Output of a DFT surrogate for materials that may not exist (not first-principles results).

ML-r2SCAN+rVV10 run on melt-quenched amorphous silicon-oxygen (63 at.% Si and 37 at.% O, ρ = 2.067 g/cm³) (remark: a learned potential made the glass) finished: energy of formation ΔE_f = -1.2 eV per atom
ML-r2SCAN+rVV10 run on melt-quenched amorphous Si-P-Zr-O (cation ratio Si:P:Zr = 65:22:13) (remark: a learned potential made the glass) finished: energy of formation ΔE_f = -2.9 eV per atom
ML-DFT (r2SCAN) run on amorphous Ni48Ti27Nb25 (remark: a learned potential made the glass) finished: energy of formation ΔE_f = -0.2 eV per atom
ML-r2SCAN+rVV10 run on melt-quenched amorphous Y-Hf-O (cation ratio Y:Hf = 67:33) (remark: a learned potential made the glass) finished: energy of formation ΔE_f = -3.8 eV per atom
ML-r2SCAN+rVV10 run on melt-quenched amorphous ITO (In:Sn = 74:26) (remark: a learned potential made the glass) finished: energy of formation ΔE_f = -1.8 eV per atom
ML-r2SCAN+rVV10 run on melt-quenched amorphous Al18.9Zr14.6Ge5.9O43N17.6 (remark: a learned potential made the glass) finished: energy of formation ΔE_f = -2.6 eV per atom
ML-r2SCAN+rVV10 run on melt-quenched amorphous antimony-tellurium-sulfur (36 at.% Sb, 59 at.% Te and 5 at.% S) (remark: a learned potential made the glass) finished: energy of formation ΔE_f = 0.0 eV per atom
ML-r2SCAN+rVV10 run on amorphous Zr44Hf30Ta15Al11 oxide (remark: a learned potential made the glass) finished: energy of formation ΔE_f = -3.5 eV per atom
ML-r2SCAN+rVV10 run on amorphous Zr41Al40Hf19 oxide (remark: a learned potential made the glass) finished: energy of formation ΔE_f = -3.5 eV per atom
ML-DFT (r2SCAN) run on amorphous tantalum-titanium (82 at.% Ta and 18 at.% Ti) (remark: a learned potential made the glass) finished: energy of formation ΔE_f = 0.2 eV per atom
ML-DFT (r2SCAN) run on melt-quenched amorphous cobalt-scandium-boron-nitrogen (29 at.% Co, 22 at.% Sc, 31 at.% B and 18 at.% N) (remark: a learned potential made the glass) finished: energy of formation ΔE_f = -0.6 eV per atom
ML-r2SCAN+rVV10 run on melt-quenched amorphous In-Zn-W-O (cation ratio In:Zn:W = 40:38:22) (remark: a learned potential made the glass) finished: energy of formation ΔE_f = -1.9 eV per atom
ML-r2SCAN+rVV10 run on melt-quenched amorphous germanium-silicon-sulfur (32 at.% Ge, 22 at.% Si and 46 at.% S) (remark: a learned potential made the glass) finished: energy of formation ΔE_f = -0.3 eV per atom
ML-r2SCAN+rVV10 run on amorphous Ta48Zr43Mg9 oxide (remark: a learned potential made the glass) finished: energy of formation ΔE_f = -3.3 eV per atom
ML-r2SCAN+rVV10 run on melt-quenched amorphous Si-doped P2O5 (13 cation % Si) (remark: a learned potential made the glass) finished: energy of formation ΔE_f = -2.3 eV per atom
ML-r2SCAN+rVV10 run on amorphous Pt93Sc7 oxynitride with 35% N (remark: a learned potential made the glass) finished: energy of formation ΔE_f = -0.7 eV per atom
ML-r2SCAN+rVV10 run on melt-quenched amorphous germanium-antimony-tellurium (7 at.% Ge, 23 at.% Sb and 70 at.% Te) (remark: a learned potential made the glass) finished: energy of formation ΔE_f = 0.0 eV per atom
ML-r2SCAN+rVV10 run on melt-quenched amorphous Ge-Zn-Al-O (cation ratio Ge:Zn:Al = 43:39:18) (remark: a learned potential made the glass) finished: energy of formation ΔE_f = -2.0 eV per atom
ML-r2SCAN+rVV10 run on melt-quenched amorphous (Ta0.8Nb0.2)2O5 (remark: a learned potential made the glass) finished: energy of formation ΔE_f = -3.0 eV per atom
ML-DFT (r2SCAN) run on melt-quenched amorphous iron-boron-phosphorus (51 at.% Fe, 9 at.% B and 40 at.% P) (remark: a learned potential made the glass) finished: energy of formation ΔE_f = -0.1 eV per atom
ML-r2SCAN+rVV10 run on amorphous Zn67Sn27Al6 oxide (remark: a learned potential made the glass) finished: energy of formation ΔE_f = -1.7 eV per atom
ML-r2SCAN+rVV10 run on amorphous Co45Al29Si18Sr8 oxide (remark: a learned potential made the glass) finished: energy of formation ΔE_f = -2.6 eV per atom
ML-DFT (r2SCAN) run on amorphous cobalt-zirconium-phosphorus (62 at.% Co, 15 at.% Zr and 23 at.% P) (remark: a learned potential made the glass) finished: energy of formation ΔE_f = -0.4 eV per atom
ML-r2SCAN+rVV10 run on amorphous Hf96La4 oxide (remark: a learned potential made the glass) finished: energy of formation ΔE_f = -3.7 eV per atom